A fitted model's guesses for materials that may not exist (not calculations)

Task: estimate the ML-r2SCAN+rVV10 result for amorphous Si62In38 oxide (remark: a learned potential made the glass).
Answer: Young's modulus 75 GPa

Task: estimate the ML-r2SCAN+rVV10 result for amorphous Si37Mg30S23W10 oxide (remark: a learned potential made the glass).
Answer: Young's modulus 60 GPa

Q: What does ML-r2SCAN+rVV10 give for amorphous S92Si5Se3 (remark: a learned potential made the glass)?
A: The Young's modulus is 10.6 GPa.

Task: estimate the ML-r2SCAN+rVV10 result for amorphous ZnO-SnO2-P2O5-TiO2 (32 mol% SnO2, 14.9 mol% TiO2 and 14.3 mol% P2O5, balance ZnO) (remark: a learned potential made the glass).
Answer: Young's modulus 90 GPa

Task: estimate the ML-r2SCAN+rVV10 result for amorphous Cr62Nb38 oxide (remark: a learned potential made the glass).
Answer: Young's modulus 51.9 GPa

Task: estimate the ML-r2SCAN+rVV10 result for amorphous B–H (60 at.% B and 40 at.% H, mass density 1.725 g cm⁻³) (remark: a learned potential made the glass).
Answer: Young's modulus 134 GPa

Q: What does ML-r2SCAN+rVV10 give for amorphous Si61Al39 oxynitride with 68% N (remark: a learned potential made the glass)?
A: The Young's modulus is 206 GPa.

Task: estimate the ML-r2SCAN+rVV10 result for amorphous Ta2O5-doped SiO2 (5.8 mol% Ta2O5) (remark: a learned potential made the glass).
Answer: Young's modulus 67 GPa

Task: estimate the ML-r2SCAN+rVV10 result for amorphous Hf85Ti11Zr4 oxide (remark: a learned potential made the glass).
Answer: Young's modulus 148 GPa

Q: What does ML-r2SCAN+rVV10 give for amorphous SiO2-La2O3-ZrO2 (24.2 mol% La2O3 and 16.1 mol% ZrO2, balance SiO2) (remark: a learned potential made the glass)?
A: The Young's modulus is 81 GPa.

Q: What does ML-r2SCAN+rVV10 give for amorphous Ag51Y49 oxide (remark: a learned potential made the glass)?
A: The Young's modulus is 79 GPa.

Task: estimate the ML-r2SCAN+rVV10 result for amorphous Ge36Sb32Se28S4 (remark: a learned potential made the glass).
Answer: Young's modulus 34.0 GPa

Q: What does ML-r2SCAN+rVV10 give for amorphous Y2O3/Al2O3-doped SiO2 (3.7 mol% Y2O3 and 3.2 mol% Al2O3) (remark: a learned potential made the glass)?
A: The Young's modulus is 69 GPa.

Task: estimate the ML-DFT (r2SCAN) result for Ti66La34 glass (remark: a learned potential made the glass; the modulus is about 15% above a fully relaxed glass's).
Answer: Young's modulus 43.4 GPa

Task: estimate the ML-DFT (r2SCAN) result for Co60Zr23Y11Fe6 glass (remark: a learned potential made the glass; the modulus is about 15% above a fully relaxed glass's).
Answer: Young's modulus 97 GPa

Q: What does ML-r2SCAN+rVV10 give for amorphous Ta2O5-In2O3-ZnO (18.2 mol% ZnO and 16.4 mol% In2O3, balance Ta2O5) (remark: a learned potential made the glass)?
A: The Young's modulus is 96 GPa.